About these data: all values are estimated by a machine-learned model of the named method and are neither calculated nor measured. Some random noise has been added.

The predicted binding energy (positive if they attract) (between neutral defects) for the Br–Nb complex (Br_Se–Nb_W) in 2H-tungsten(IV) selenide, using ML-predicted HSE06 hybrid DFT, is 1.8 eV.
Turning to As on Ge's site next to interstitial Al in diamond-cubic Ge (Fd-3m), the ML-predicted HSE06 hybrid DFT E_b (positive if bound) for neutral defects amounts to 0.3 eV.
[ML-predicted HSE06 hybrid DFT] The binding energy (positive if they attract) (between neutral defects) for the Fe_i–Ta_i pair in elemental silicon is 1.7 eV.
System: vanadium at an interstitial site at the plane of contact between Na and SiGe (110) (remark: an idealized interface); functional: ML-predicted r2SCAN meta-GGA; segregation energy (minimum dopant energy over interface sites minus its energy within the semiconductor): -1.1 eV.
Our ML-predicted HSE06 hybrid DFT estimate of the pairing energy for neutral defects (energy released on pairing) for Sn incorporated on the In sublattice neighboring Li incorporated on the In sublattice (Sn_In–Li_In) in cubic In₂O₃ is 2.7 eV.
The short answer is that the ML-predicted r2SCAN+rVV10 relaxed work of separation (impurity left on the energetically preferred surface) for the Ag (111)/Mo-ended Mo₃Si (001) (A15 structure) boundary decorated with sulfur impurities at 4.2e14 cm⁻² (remark: this method has passed no lab check, and failed one on pairs that react) is 1.2 J/m².
Going by ML-predicted HSE06 hybrid DFT, the attachment energy (one extra neutral interstitial joining a neutral cluster, positive if bound) for a single Bi2V defect in diamond cubic Si (Fd-3m) with a single sulfur interstitial attached should be about 3.5 eV.
If ML-predicted r2SCAN+rVV10 is used for the Cu (001)/Ta-ended TaB₂ (0001) (aluminium diboride structure) interface with an amount of aluminum equivalent to 0.15 ML (remark: this method has passed no lab check, and failed one on pairs that react), the resulting work of separation (relaxed separated slabs minus the joined interface, per unit area, with the impurity on its preferred side) is 4.53 J/m².
Based on ML-predicted HSE06 hybrid DFT, the E_bind for neutral pair from neutral constituents (isolated defects minus complex) for the beryllium–carbon complex (Be_Ge–C_Ge) in germanium (Ge) is estimated at 0.3 eV.
The relaxed work of separation obtained with ML-predicted r2SCAN meta-GGA for the Pt (111)/O-ended PtCoO₂ (0001) (delafossite structure) interface with 12.5 hydrogen atoms per square nanometre (remark: not checked against measurements) is 0.6 J/m².
When the O interstitial neighboring Ta at the Ga position in wurtzite GaN is treated with ML-predicted HSE06 hybrid DFT, the binding energy (isolated defects minus complex) for neutral pair from neutral constituents is 3.0 eV.
For phosphorus on a host lattice site at the Si (100) face beneath a layer of AuCu (remark: an idealized interface), the interfacial dopant segregation energy at the ML-predicted r2SCAN meta-GGA level of theory is -0.7 eV.
Within the ML-predicted HSE06 hybrid DFT approximation, the pair binding energy (isolated defects minus complex) for neutral pair from neutral constituents for the Ga–Pt complex (Ga(Si)–Pt(Si)) in zinc-blende SiGe (an ordered alloy) takes the value 0.5 eV.
For Y (0001) deposited over sulfur at a coverage of 3/4 ML on MgO (001) (rock salt structure) (remark: this method failed a lab check: a work of adhesion's change between two substrates), the relaxed separation work expected from ML-predicted r2SCAN+rVV10 is 0.6 J/m².
Checked the ML-predicted r2SCAN meta-GGA interface segregation energy for Cr₃Si on Si (110) with the antimony-on-Si substitution at the interface (remark: an idealized interface) and got -1.0 eV.
